Estimates, from a fitted model

For each compound: ML-estimated energy gap [eV]; ML-estimated thermal conductivity κ [W/(m K)]
NaVSnO4 (Pnnm, orthorhombic): 1.85 3.6
Zn0.32Cd0.68S: 2.70 5.6
Rb2VKS4: 2.28 0.9
Rb2Ge(AsS3)2: 2.19 0.9
Pb(MnO2)2: 1.48 1.9
Mg3As0.93P1.07: 1.40 3.5
Ga2Te2.75S0.25: 1.18 1.4
V1.92Ta0.08O5: 2.13 3.1
Ir0.06Nb0.94O2: 0.68 2.8
CsAsS2: 2.63 1.0
Sc2O2.5S0.5: 4.22 7.6
Co0.5Ba0.5H2O2: 3.13 1.9
Cs3S3Ga: 3.57 0.63
Ca4ScCo3S10: 0.97 1.6
Li2LaP2Se7: 2.13 1.0
K0.03Na0.97NbO3: 3.45 3.0